Properties predicted by machine learning:

LaTi₃Co₂PWN₅ [Cmcm]
functional: ML-r2SCAN
largest sphere-integrated spin magnetisation: 0.94 Bohr magnetons

Mn₂₁NbGa₁₅Ge₂₂ (manganese niobium gallium germanide) [P1̄]
functional: ML-r2SCAN
largest sphere-integrated spin magnetisation: 3.28 Bohr magnetons

W₃NiB₃ (tungsten nickel boride) [Cmcm]
functional: ML-r2SCAN
largest sphere-integrated spin magnetisation: 0.28 Bohr magnetons

CsLuCr2O8 [P-3m1]
functional: ML-r2SCAN
largest sphere-integrated spin magnetisation: 0.93 Bohr magnetons

CaFeTi₂N₄ (calcium iron titanium nitride) [Cmcm]
functional: ML-r2SCAN
largest sphere-integrated spin magnetisation: 2.44 Bohr magnetons

intermetallic Co₂NiGa [P4/mmm]
functional: ML-r2SCAN
largest sphere-integrated spin magnetisation: 1.87 Bohr magnetons

Fe₂Ta₅Zr₈C₈N [Amm2]
functional: ML-r2SCAN
largest sphere-integrated spin magnetisation: 2.11 Bohr magnetons

Hf₂Ni₃Ge₃RuAu₃ [Cm]
functional: ML-r2SCAN
largest sphere-integrated spin magnetisation: 0.45 Bohr magnetons

BrMn₂B₆ [Immm]
functional: ML-r2SCAN
largest sphere-integrated spin magnetisation: 2.50 Bohr magnetons

K₂P₂US₆ [C2/m]
functional: ML-r2SCAN+rVV10
largest sphere-integrated spin magnetisation: 1.91 Bohr magnetons

GeMnCl₅ [Cc]
functional: ML-r2SCAN+U+rVV10
largest sphere-integrated spin magnetisation: 4.15 Bohr magnetons

intermetallic ScCoCuZn [F4̄3m]
functional: ML-r2SCAN
largest sphere-integrated spin magnetisation: 1.44 Bohr magnetons